Estimates, from a fitted model

Li4ScO5 has an ML-estimated formation enthalpy of -2.37 eV/atom.
Example 2.3. SrAl2Cu8SnS10 has an ML-estimated formation energy of -0.78 eV per atom.
The room-temperature ML-estimated formation enthalpy for CsBrO2F2 is approximately -1.19 eV/atom.
ErS2 is associated with an ML-estimated energy of formation of -1.9 eV/at..
Ni2Ir has an ML-estimated formation enthalpy of -0.02 eV/atom.
FeO5Se2    ML-estimated enthalpy of formation from the elements    -1.12 eV/atom